Surrogate-model predictions

formula  space group  case  functional  remark  result
β-Si3N4  -  hafnium-sulfur pair (HfSi–SN)  ML-estimated HSE06 hybrid DFT  -  binding energy (positive if they attract) (between neutral defects) 0.91 eV
tetragonal ZrO2  -  interstitial tellurium diffusion, net charge +4  estimated r2SCAN meta-GGA  -  migration barrier 2.29 eV
rock-salt ZrN  -  diffusion of the Sr_Zr-v_Zr complex  estimated r2SCAN meta-GGA  -  migration barrier 3.93 eV
hexagonal La2O3  P-3m1  S on O's site next to interstitial Ni  surrogate HSE06 hybrid DFT  shallow levels aren't counted  transition level below conduction band (+2/+1) 2.94 eV